A fitted model's guesses for possibly hypothetical materials:

crystal & space group & functional & shear modulus of elasticity [GPa] \\
\hline
CaRh2O4 & Pca21 & ML-r2SCAN meta-GGA & 71 \\